Surrogate-model predictions

| crystal | symmetry | system | theory | result |
|---|---|---|---|---|
| β-carborundum | - | (S_Si + H_i) complex | estimated HSE06 | binding energy E_b (S_Si⁺ + H_i⁻ -> (S_Si–H_i)⁰, positive = bound) 1.19 eV |
| beta-gallium sesquioxide | C2/m, no. 12 | (Li_Ga + Se_O) complex | ML-HSE06 | binding energy E_b (E_F = E_v + E_g/2, positive = bound) 1.46 eV |
| diamond-cubic germanium | - | (Al_Ge + K_Ge) complex | surrogate HSE06 | binding energy E_b (Al_Ge⁻ + K_Ge⁺ + h⁺ -> (Al_Ge–K_Ge)⁺, positive = bound) 1.02 eV |
| hexagonal lanthanum sesquioxide | - | (Ga_La + Sr_La) complex | ML-predicted HSE06 | binding energy E_b (Ga_La⁺ + Sr_La⁻ -> (Ga_La–Sr_La)⁰, positive = bound) 0.36 eV |
| zinc-blende aluminium arsenide | F-43m, no. 216 | (Be_Al + Sr_Al) complex | ML-estimated HSE06 | binding energy E_b (Be_Al⁻ + Sr_Al⁻ -> (Be_Al–Sr_Al)²⁻, positive = bound) -0.1 eV |
| theta-aluminum(III) oxide | - | (C_Al + W_Al) complex | ML-estimated HSE06 | binding energy E_b (C_Al⁻ + W_Al⁻ -> (C_Al–W_Al)²⁻, positive = bound) 1.58 eV |
| monoclinic hafnium(IV) oxide | - | (Be_Hf + Cu_i) complex | ML-predicted HSE06 | binding energy E_b (Be_Hf²⁻ + Cu_i⁻ -> (Be_Hf–Cu_i)³⁻, positive = bound) 0.76 eV |
| diamond cubic elemental silicon | Fd-3m, no. 227 | (Se_Si + Fe_i) complex | ML-HSE06 | binding energy E_b (neutral defects, positive = bound) 0.57 eV |